{"compound": "thallium yttrium oxide Tl₁₀Y₈O₂₇", "space_group": "P1", "method": "ML-DFT (r2SCAN)", "high-frequency dielectric constant ε∞": 5.3}
{"compound": "NaTlBe2F6", "space_group": "P-31m", "method": "ML-hybrid DFT (HSE06)", "high-frequency dielectric constant ε∞": 2.2}
{"compound": "Ba₃CaIr₂AuO₁₀", "space_group": "P-1", "method": "ML-r2SCAN and HSE06", "high-frequency dielectric constant ε∞": 6.6}
{"compound": "Fr₃HgSbOsO₇", "space_group": "I4/mmm", "method": "ML-hybrid DFT (HSE06)", "high-frequency dielectric constant ε∞": 4.1}
{"compound": "barium nickel uranium oxide Ba₂NiUO₆", "space_group": "P2₁/c", "method": "ML-r2SCAN+U and HSE06", "high-frequency dielectric constant ε∞": 4.3}
{"compound": "C₂₂H₂₄N₄O₄Zn", "space_group": "P1", "method": "ML-DFT (r2SCAN)", "high-frequency dielectric constant ε∞": 2.8}
{"compound": "Ca₅SeS₄", "space_group": "Immm", "method": "ML-r2SCAN and r2SCAN+rVV10", "high-frequency dielectric constant ε∞": 4.7}
{"compound": "titanium cobalt oxide TiCoO₃", "space_group": "R3c", "method": "ML-hybrid DFT (HSE06)", "high-frequency dielectric constant ε∞": 5.5}